Machine-learning estimates, not calculations

Compound & Space group & Case & Functional & Remark & Result \\
\hline
ZnTe & - & tellurium-site silicon complexed with tellurium-site nitrogen & estimated DFT-HSE06 & - & binding energy of the complex (Fermi energy at the conduction band edge, positive means attraction) -0.42 eV \\
GaSb & - & B$_\text{i}$ migration, neutral & estimated DFT-HSE06 & - & migration barrier 0.74 eV \\
CaF$_2$ & Fm$\bar{3}$m & calcium-site magnesium complexed with calcium-site boron & surrogate DFT-HSE06 & shallow levels aren't counted & (2+/3+) level relative to the valence band maximum 0.26 eV \\
rutile TiO2 & P42/mnm & vacancy of O next to interstitial Cr & ML-predicted DFT-HSE06 & - & binding energy of the complex (V$_\text{O}^{2+}$ + Cr$_\text{i}^{+}$ ⇌ (V$_\text{O}$–Cr$_\text{i}$)$^{3+}$, positive means attraction) 0.31 eV \\
InGaZnO4 & P2/m & Se on O's site next to interstitial N, an ordered alloy & surrogate DFT-HSE06 & - & binding energy of the complex (neutral pair from neutral constituents, positive means attraction) -0.21 eV \\
c-BN & - & interstitial copper atom complexed with a nitrogen vacancy & ML-DFT-HSE06 & - & binding energy of the complex (neutral pair from neutral constituents, positive means attraction) 5.19 eV \\
theta-Al$_2$O$_3$ & - & aluminum-site iron complexed with oxygen-site bromine & ML-predicted DFT-HSE06 & shallow levels aren't counted & (2-/-) level relative to the valence band maximum 6.57 eV \\
monoclinic HfO2 & P21/c & P on Hf's site next to S on O's site & ML-predicted DFT-HSE06 & - & binding energy of the complex (Fermi level at the host's own trapped hole's level, positive means attraction) 0.14 eV \\
hexagonal La2O3 & P-3m1 & C on O's site next to Si on La's site & ML-predicted DFT-HSE06 & - & binding energy of the complex (neutral pair from neutral constituents, positive means attraction) 3.08 eV \\
wurtzite ZnO & P63mc & C on Zn's site next to interstitial O & ML-DFT-HSE06 & - & binding energy of the complex (C$_\text{Zn}^{2+}$ + O$_\text{i}^{0}$ ⇌ (C$_\text{Zn}$–O$_\text{i}$)$^{2+}$, positive means attraction) 1.14 eV \\
beta-Ga2O3 & C2/m & Zn on Ga's site next to interstitial Cl & estimated DFT-HSE06 & - & binding energy of the complex (neutral pair from neutral constituents, positive means attraction) 2.73 eV \\
β-Si$_3$N$_4$ & P6$_3$/m & silicon-site potassium complexed with silicon-site carbon & surrogate DFT-HSE06 & shallow levels aren't counted & (3-/2-) level relative to the valence band maximum 2.91 eV \\
monoclinic ZrO2 & P21/c & C on O's site next to Te on O's site & ML-estimated DFT-HSE06 & - & binding energy of the complex (C$_\text{O}^{2+}$ + Te$_\text{O}^{0}$ ⇌ (C$_\text{O}$–Te$_\text{O}$)$^{2+}$, positive means attraction) 1.74 eV \\
cubic Y$_2$O$_3$ & Ia$\bar{3}$ & yttrium-site zinc complexed with yttrium-site calcium & surrogate DFT-HSE06 & - & binding energy of the complex (neutral pair from neutral constituents, positive means attraction) 0.96 eV \\
Si & - & palladium on a lattice site complexed with aluminum on a lattice site & ML-predicted DFT-HSE06 & shallow levels aren't counted & (0/+) level relative to the valence band maximum 0.38 eV \\
4H-SiC & P6$_3$mc & carbon-site nitrogen complexed with carbon-site lithium & ML-predicted DFT-HSE06 & - & binding energy of the complex (Li$_\text{C}^{+}$ + N$_\text{C}^{+}$ ⇌ (Li$_\text{C}$–N$_\text{C}$)$^{2+}$, positive means attraction) 0.12 eV \\
cuprite Cu$_2$O & - & copper-site zirconium complexed with copper-site magnesium & estimated DFT-HSE06 & - & binding energy of the complex (Fermi energy at mid-gap, positive means attraction) -0.2 eV \\
InP & - & interstitial copper atom complexed with an interstitial cobalt atom & ML-predicted DFT-HSE06 & - & binding energy of the complex (Co$_\text{i}^{+}$ + Cu$_\text{i}^{+}$ ⇌ (Co$_\text{i}$–Cu$_\text{i}$)$^{2+}$, positive means attraction) -0.12 eV \\
ZrHfO$_4$ & Pc & interstitial lithium atom complexed with hafnium-site tungsten, an ordered alloy & surrogate DFT-HSE06 & - & binding energy of the complex (W$_\text{Hf}^{2+}$ + Li$_\text{i}^{+}$ ⇌ (W$_\text{Hf}$–Li$_\text{i}$)$^{3+}$, positive means attraction) 0.03 eV \\
Ge & - & Sb$_\text{i}$ migration, +2 charge state & ML-estimated DFT-r2SCAN & - & migration barrier 1.19 eV \\
cubic Sc$_2$O$_3$ & - & oxygen antisite on the scandium site complexed with scandium-site hafnium & ML-DFT-HSE06 & - & binding energy of the complex (Hf$_\text{Sc}^{+}$ + O$_\text{Sc}^{0}$ ⇌ (Hf$_\text{Sc}$–O$_\text{Sc}$)$^{+}$, positive means attraction) 0.46 eV \\
quartz (SiO$_2$) & P3$_2$21 & silicon vacancy complexed with silicon-site aluminum & ML-DFT-HSE06 & - & binding energy of the complex (Al$_\text{Si}^{0}$ + V$_\text{Si}^{0}$ ⇌ (Al$_\text{Si}$–V$_\text{Si}$)$^{0}$, positive means attraction) 1.82 eV \\
bixbyite In$_2$O$_3$ & - & interstitial cobalt atom complexed with indium-site zirconium & ML-DFT-HSE06 & - & binding energy of the complex (neutral pair from neutral constituents, positive means attraction) -0.41 eV \\
Si$_2$N$_2$O & Cmc2$_1$ & silicon-site tin complexed with silicon-site lutetium & ML-estimated DFT-HSE06 & - & binding energy of the complex (Lu$_\text{Si}^{0}$ + Sn$_\text{Si}^{0}$ ⇌ (Lu$_\text{Si}$–Sn$_\text{Si}$)$^{0}$, positive means attraction) 0.25 eV \\